Rough figures, taken from calculations and perturbed at random

We ran approximate HSE06 on Li on the Zn site next to a V_Ga vacancy in InGaZnO4 [P2/m] (an ordered alloy) (remark: the host may rearrange around Li_Zn–v_Ga(-1); Li_Zn–v_Ga(-3) can rearrange into a lower defect; Li_Zn–v_Ga can rearrange into a lower defect) and found that its (-1/-3) level measured from the valence band maximum is 2.09 eV. When the first-neighbour pair formed by Si occupying one As site and the H interstitial in cubic BAs [F-43m] is calculated with approximate HSE06, the binding energy (attraction positive) for Si_As(-1) + H_i(+1) → Si_As–H_i(0) is 2.04 eV. When the first-neighbour pair formed by one N atom in place of a host O atom and a vacant O site in wurtzite ZnO is calculated with approximate HSE06, the association energy for N_O(-1) + v_O(+2) → N_O–v_O(+1) is 1.09 eV. We ran approximate r2SCAN on the S_As-V_As pair in the -2 charge state in zinc-blende AlAs and found that its migration barrier (in all three dimensions) is 3.09 eV. We ran approximate HSE06 on boron at a carbon site paired with chlorine at a carbon site in 4H-SiC and found that its binding energy (positive if they attract) (B_C(-1) + Cl_C(0) → B_C–Cl_C(-1)) is 0.47 eV. When F on O moving with a neighbouring V_O with charge +3 in HfSiO4 (zircon-type) is calculated with approximate r2SCAN (remark: The guest and the vacancy have formal charges of one sign, so they may repel, and be kept together only by the definition; The r2SCAN search in 324 sites also met a path whose top is at only about 1.7 eV), the energy barrier for diffusion (excluding formation) (in all three dimensions) is 2.06 eV. When a Zr_Al substitution beside scandium at an aluminum site in w-AlN is calculated with approximate HSE06, the thermodynamic charge transition level (0/-1) from the valence band is 4.45 eV. We ran approximate HSE06 on the Ca_Zr-Sr_Zr complex in monoclinic ZrO2 (remark: the host may rearrange around Ca_Zr–Sr_Zr(0); the host may rearrange around Ca_Zr(0); the host may rearrange around Sr_Zr(0)) and found that its E_B (neutral) is 1.5 eV.